{"formula": "BaTiW2O8", "sg": "P-1", "xc": "ML-HSE06 hybrid DFT", "predicted band gap in the presence of spin-orbit coupling [eV]": 1.74}
{"formula": "Ca5Cu3Ni3Sn7Au3", "sg": "P3m1", "xc": "ML-r2SCAN meta-GGA", "13 component of the elastic stiffness tensor in Voigt notation [GPa]": 50}
{"formula": "K2MgGeSe4", "sg": "Fddd", "xc": "ML-r2SCAN+rVV10", "modulus of elasticity [GPa]": 22.9}
{"formula": "Nd(TeO4)(OH)", "sg": "P21/c", "xc": "ML-r2SCAN meta-GGA", "modulus of elasticity [GPa]": 86}
{"formula": "barium yttrium copper oxide Ba6Y3Cu9O20", "sg": "Pmmm", "xc": "ML-r2SCAN meta-GGA", "formation energy with SOC [eV per atom]": -2.09}
{"formula": "CaMn(AsO4)2", "sg": "C2/m", "xc": "ML-r2SCAN+U and HSE06", "absolute infrared intensity of the most intense band [km/mol]": 2538}
{"formula": "calcium gold germanide CaAu6Ge3", "sg": "R3", "xc": "ML-r2SCAN meta-GGA", "imaginary dielectric function ε2 (interband only) at 0.75 eV": 58}
{"formula": "Sc2Pt4AsSi", "sg": "Amm2", "xc": "ML-r2SCAN meta-GGA", "hyperbolic bandwidth [eV]": 0.001}